BaHf2BeAl4O12 (P-1) by ML-r2SCAN => predicted band gap 5.42 eV